Surrogate-model predictions

compound, symmetry, system, theory, remark, result
zinc-blende indium(III) phosphide, "F-43m, cubic", "vacancy-mediated aluminum diffusion on the indium sublattice, -3 charge state", estimated HSE06 hybrid DFT, -, migration barrier 2.33 eV
wurtzite gallium(III) nitride, "P63mc, hexagonal", "zirconium hopping between interstitial positions, neutral", estimated r2SCAN meta-GGA, -, migration barrier 1.59 eV
monoclinic ZrO2, P21/c, P on Zr's site next to interstitial Mn, surrogate HSE06 hybrid DFT, -, "association energy (P_Zr^- + Mn_i^- ⇌ (P_Zr-Mn_i)^2-, positive if bound) 1.57 eV"
wurtzite aluminium nitride, "P63mc, hexagonal", "germanium hopping between interstitial positions, +2 charge state", ML-predicted r2SCAN meta-GGA, -, migration barrier 1.09 eV
m-hafnium dioxide, -, complex formed by carbon replacing oxygen and molybdenum replacing hafnium, estimated HSE06 hybrid DFT, -, "association energy (C_O^6+ + Mo_Hf^2+ ⇌ (C_O-Mo_Hf)^8+, positive if bound) -2.59 eV"
cubic indium sesquioxide, -, complex formed by tungsten replacing indium and the nickel interstitial, ML-estimated HSE06 hybrid DFT, shallow levels aren't counted, (3+/2+) triple donor level below the conduction band 0.28 eV
c-elemental silicon, -, complex formed by a substitutional antimony atom and the cobalt interstitial, surrogate HSE06 hybrid DFT, -, "association energy (Sb_Si^+ + Co_i^+ ⇌ (Sb_Si-Co_i)^2+, positive if bound) -0.46 eV"
B4 zinc(II) oxide, -, complex formed by manganese replacing zinc and titanium replacing zinc, ML-predicted HSE06 hybrid DFT, shallow levels aren't counted, (2+/+) double donor level below the conduction band 0.36 eV
ordered Hf0.5Zr0.5O2, "Pc, monoclinic", "complex formed by silver replacing zirconium and aluminum replacing hafnium, alloy with ordered site occupancy", estimated HSE06 hybrid DFT, shallow levels aren't counted, (-/2-) double acceptor level above the valence band 1.39 eV
rutile GeO2, P42/mnm, C on O's site next to Sb on Ge's site, ML-HSE06 hybrid DFT, shallow levels aren't counted, acceptor ionization energy (0/-) 2.67 eV
α-quartz SiO2, P3221, Ca on Si's site next to P on O's site, ML-HSE06 hybrid DFT, -, "association energy (Ca_Si^+ + P_O^2+ ⇌ (Ca_Si-P_O)^3+, positive if bound) 7.57 eV"
alpha-aluminium oxide, -, complex formed by zinc replacing aluminum and the lithium interstitial, ML-estimated HSE06 hybrid DFT, shallow levels aren't counted, (0/2-) transition level above the valence band 7.85 eV
Ge, Fd-3m, "O migration by the interstitial mechanism, diamond-cubic, charge -2", ML-predicted r2SCAN meta-GGA, -, migration barrier 1.22 eV
BAs, F-43m, "Ge migration by the interstitial mechanism, zinc-blende, charge +2", surrogate r2SCAN meta-GGA, -, migration barrier 1.82 eV
zinc-blende GaAs, F-43m, interstitial Cr next to interstitial Cr, surrogate HSE06 hybrid DFT, -, "association energy (Fermi energy at mid-gap, positive if bound) 0.41 eV"
sinoite (disilicon dinitride oxide), -, complex formed by tantalum replacing silicon and yttrium replacing silicon, ML-estimated HSE06 hybrid DFT, -, "association energy (Ta_Si^+ + Y_Si^+ ⇌ (Ta_Si-Y_Si)^2+, positive if bound) 0.2 eV"